Machine-learning estimates, not calculations

| formula | symmetry | system | functional | remark | result |
|---|---|---|---|---|---|
| monoclinic zirconium dioxide | P2_1/c | complex of O-site Te and Zr-site Mo | ML-estimated DFT-HSE06 | shallow levels aren't counted | (+/2+) charge transition level below the CBM 2.42 eV |
| HfZrO4 | Pc | W on Hf's site next to interstitial Cr, an ordered alloy | ML-predicted DFT-HSE06 | shallow levels aren't counted | (2+/3+) charge transition level below the CBM 2.82 eV |
| fluorite cerium dioxide | - | complex of Ce-site Ti and Ce-site Al | ML-estimated DFT-HSE06 | shallow levels aren't counted | (+/2+) charge transition level below the CBM 2.81 eV |
| sphalerite zinc telluride | - | complex of a H interstitial and Zn-site Sb | surrogate DFT-HSE06 | shallow levels aren't counted | (2-/0) charge transition level below the CBM 0.48 eV |
| 2H-tungsten diselenide | - | complex of W-site Sr and W-site Al | ML-estimated DFT-HSE06 | shallow levels aren't counted | (3-/2-) charge transition level below the CBM 0.44 eV |
| InGaZnO4 | P2/m | Te on O's site next to interstitial F, an ordered alloy | ML-DFT-HSE06 | shallow levels aren't counted | (2+/3+) charge transition level below the CBM 2.16 eV |
| 4H-SiC | P63mc | interstitial C next to interstitial Na | ML-predicted DFT-HSE06 | shallow levels aren't counted | (-/0) charge transition level below the CBM 1.03 eV |
| θ-aluminum oxide | C2/m | complex of Al-site Ti and O-site Si | ML-DFT-HSE06 | shallow levels aren't counted | (4+/5+) charge transition level below the CBM 5.3 eV |
| quartz (silica) | P3_221 | complex of a H interstitial and Si-site Be | ML-estimated DFT-HSE06 | shallow levels aren't counted | (0/+) charge transition level below the CBM 6.95 eV |
| β-silicon nitride | P6_3/m | complex of Si-site Mg and Si-site As | surrogate DFT-HSE06 | shallow levels aren't counted | (-/0) charge transition level below the CBM 4.91 eV |
| zincblende SiGe | - | complex of Ge-site Ga and Ge-site Au, ordered alloy | ML-estimated DFT-HSE06 | shallow levels aren't counted | (-/0) charge transition level below the CBM 0.84 eV |
| hafnon (hafnium silicate) | - | complex of an O-site vacancy and Hf-site Sc | ML-DFT-HSE06 | shallow levels aren't counted | (3-/-) charge transition level below the CBM 0.52 eV |